Estimated by a model fitted to DFT

formula & theory & remark & work of separation [J/m²] \\
\hline
tetragonal CoGa$_{3}$(001) deposited on B1 ThSe(100) & ML-r²SCAN+rVV10 & - & 2.23 \\
hexagonal Hf$_{5}$Si$_{3}$(10$\bar{1}$0) deposited on orthorhombic LaFeO$_{3}$(100) & ML-r²SCAN+rVV10 & this method failed a lab check: work of separation & 3.12 \\
Pnma Sr3SiO(001) on F-43m AlAs(110) & ML-r²SCAN+rVV10 & - & 1.02 \\
Fm-3m DyH2(111) on P6/mmm SrAg5(0001) & ML-r²SCAN+rVV10 & - & 1.55 \\
fluorite-type PtIn$_{2}$(110) deposited on rhombohedral LaAlO$_{3}$(10$\bar{1}$4) & ML-r²SCAN+rVV10 & this method failed a lab check: work of separation & 0.91 \\
Fm-3m PaN(100) on F-43m LiZnN(110) & ML-r²SCAN+rVV10 & this method failed a lab check: work of separation & 2.53 \\
cubic VH$_{2}$(111) deposited on monoclinic Ni$_{3}$Sn$_{4}$(100) & ML-r²SCAN+rVV10 & - & 2.33 \\
Pmmn Cu3Ge(100) on Cmmm CdUO4(010) & ML-r²SCAN+rVV10 & this method failed a lab check: work of separation & 0.89 \\
Pm-3m YAg(110) on Im-3m Li(110) & ML-r²SCAN+rVV10 & - & 1.44 \\
cubic ScSe(100) deposited on cubic TaC(100) & ML-r²SCAN+rVV10 & - & 1.37 \\
trigonal GeO$_{2}$(01$\bar{1}$1) deposited on cubic GaN(110) & ML-r²SCAN+rVV10 & - & 1.54 \\
TiO$_{2}$(100) (P4$_{2}$/mnm) deposited on trigonal Tm$_{2}$O$_{2}$S(01$\bar{1}$1) & ML-r²SCAN+rVV10 & - & 0.9 \\
α-CaF$_{2}$(111) deposited on tetragonal CaMoO$_{4}$(112) & ML-r²SCAN+rVV10 & - & 0.72 \\
body-centered cubic Ta(110) deposited on tetragonal TiAl(001) & ML-r²SCAN+rVV10 & - & 5.12 \\
cubic AcH$_{2}$(111) deposited on face-centered cubic Au(111) & ML-r²SCAN+rVV10 & - & 2.34 \\
AlB2-type ThNi$_{2}$(10$\bar{1}$0) deposited on cubic GaP(110) & ML-r²SCAN+rVV10 & this method failed a lab check: work of separation & 2.88 \\